Crystal  Space group  Theory  Im ε_inter at ħω = 2 eV
Sr3MgPd4  P4/mmm  ML-DFT (r2SCAN)  9.0
Nb2VIr3Pt12Rh4  P21/m  ML-DFT (r2SCAN)  35.8
CaNiP2Pd  I-4m2  ML-DFT (r2SCAN)  11.1
FePd5Ti  P4/mmm  ML-DFT (r2SCAN)  42.0
CaHfNaSc  F-43m  ML-DFT (r2SCAN)  13.7
Ba3Ge3Sn2  C2/m  ML-r2SCAN+rVV10  15.2
MgN3Ni6P  P-6m2  ML-DFT (r2SCAN)  10.5
Ce2CoTe  P-6m2  ML-DFT (r2SCAN)  14.3
Mn2Al4Fe5Si3  P2  ML-DFT (r2SCAN)  19.0
Tb3Ga8AgSb4Pd2  Amm2  ML-DFT (r2SCAN)  26.6
AgPt4Rh4  I4/mmm  ML-DFT (r2SCAN)  25.6
DyGe2Pt  Cmmm  ML-DFT (r2SCAN)  17.4
AlB8Sc3  P6/mmm  ML-DFT (r2SCAN)  12.2
BiLa2Pd4Rh3  P-4m2  ML-DFT (r2SCAN)  20.1
Co3Te2  Ibam  ML-DFT (r2SCAN)  19.2
AlGa4Ni2Y  R-3m  ML-DFT (r2SCAN)  17.5